Surrogate-model predictions for materials that may not exist:

bcc W, Sn at infinite dilution by ML-r2SCAN → solution energy E_sol (elemental solute reference) 1.84 eV
InS [#225] by ML-r2SCAN → resistivity ρ at 300 K 37.7 uOhm cm
Cs₂CaTeSe₅ [#36] by ML-r2SCAN+rVV10 → effective mass of holes 1.66 m_0
CuGaGeSiAs4 [I-4] by ML-r2SCAN → incompressibility 77 GPa
SiSn (12.5% Sn)/Si₀.₈₁₂₅Ge₀.₀₉₃₇₅Sn₀.₀₉₃₇₅ heterostructure, strained to Si (001) by ML-HSE06 + spin-orbit coupling (remark: this method failed a lab check) → conduction band offset (Si₀.₈₁₂₅Ge₀.₀₉₃₇₅Sn₀.₀₉₃₇₅ relative to Si₀.₈₇₅Sn₀.₁₂₅) 0.03 eV
Li₆TiCr₁₁Sb₃S₂₈ [#166] by ML-r2SCAN → incompressibility 60 GPa
Sr₂HfIn₂SnN₆ [#15] by ML-r2SCAN → incompressibility 147 GPa
Bi₄NiO₉ [#13] by ML-r2SCAN → ε(0) 24.5
P42/mnm RuO2(100) on I4/mmm Hf3Te2(001) by ML-r2SCAN+rVV10 (remark: this method failed a lab check) → ideal work of separation 0.60 J/m²
VMo2Mn5B2 [P4/mbm] by ML-r2SCAN → predicted band gap 0.00 eV
Sr4Sn4O11 [P1], interstitial H by an ML model of the study of a defect (r2SCAN, against HSE06's band edges) (remark: further charges may be stable) → formation energy of the defect with the Fermi level at mid-gap, under growth conditions that favour it 0.83 eV
β-AlYO₃/β-Ga₂O₃ heterostructure, strained to β-Al₀.₂₅Ga₁.₇₅O₃ (001) by an ML model of a dielectric-dependent hybrid + spin-orbit coupling (remark: this method failed a lab check) → valence band offset (β-AlYO₃ relative to β-Ga₂O₃) -0.08 eV
CaAg₂Zn₃ [#191], (112̄1)-oriented surface by ML-r2SCAN → surface energy σ 0.97 J/m²
BaSr₄Ca₃Mg₈Sn₈ [#38] by ML-r2SCAN → incompressibility 38.2 GPa
Ba₆NbAg₃Te₄Se₉ [#215] by ML-r2SCAN+rVV10 → CBM effective mass 1.02 m_0
Ba₂IrS₆ [#186], (101̄0)-oriented surface by ML-r2SCAN → WF 4.11 eV
glassy (HfO₂)₀.₇₂₂(ZrO₂)₀.₂₀₆(Ta₂O₅)₀.₀₃₁(SiO₂)₀.₀₄₁ by ML-r2SCAN with HSE06's shift (remark: a learned potential made the glass; this method failed a lab check) → predicted optical band gap (Tauc) 5.17 eV
ScIn₄Cl₇ [#12] by ML-r2SCAN+rVV10 → CBM effective mass 2.21 m_0
C₁₈H₂₆Cl₂N₂ [#2] by ML-HSE06 → predicted band gap 4.28 eV
Sr₃Ag₃Ga [#12] by ML-r2SCAN → formation energy -0.31 eV per atom
PuZr₁₂Ni₅BiSb₃ [#146] by ML-r2SCAN → predicted band gap 0.00 eV
Se [R-3m], dilute Cr solute by ML-r2SCAN+rVV10 → solution energy E_sol (elemental solute reference) -1.49 eV
LiSc₃Zn₆Ir₄ [#99], (110)-oriented surface by ML-r2SCAN → WF 4.06 eV
Ra₄HfIr₂TaO₁₂ [#115] by ML-r2SCAN → formation energy -2.63 eV per atom
K2Re2S5 [Pbcn], temperature: 300 by ML-r2SCAN → direction-averaged phonon thermal conductivity of the isotopically pure crystal at 300 K from the Boltzmann transport equation with r2SCAN 1.08 W/mK
In₀.₁₈₇₅Al₀.₇₅Ga₀.₀₆₂₅As/GaAsSb (18.75% Sb) heterostructure, strained to GaAs (110) by ML-HSE06 + spin-orbit coupling (remark: this method failed a lab check) → conduction band offset (GaAs₀.₈₁₂₅Sb₀.₁₈₇₅ relative to In₀.₁₈₇₅Al₀.₇₅Ga₀.₀₆₂₅As) -0.08 eV
interface between Mn₃W and a-ZrO₂ by ML-r2SCAN (remark: a learned potential made the glass) → work of separation with slabs frozen at the interface geometry 3.02 J/m²
Ba₂LaBiC₆ [#4], La-on-Ba antisite defect (La_Ba), in the growth regime where the defect forms most readily by ML-r2SCAN with HSE06 band edges (remark: further charges may be stable) → formation energy with the Fermi level at midgap -0.27 eV
Sn₂TeS [#11] by ML-evGW0 → predicted band gap 0.93 eV
amorphous As71Sc29 oxynitride with 12% N by an ML model of a learned potential → density (d) 3.92 g/cm^3
CuZnScO3 [R3m], (11-20) surface, from the bulk band edges by ML-r2SCAN → ionization potential (IP) 4.36 eV
Co₂WSe₄ [#121], Se vacancy (V_Se) by ML-HSE06 (remark: further charges may be stable) → donor level (+/0) above Ev 0.35 eV